Neural-network predictions for real and hypothetical materials (not simulated directly).

With ML-HSE06, we obtain for Ta2Nb3Ga5O20 [Pnc2, #30] an estimated band gap of 4.15 eV.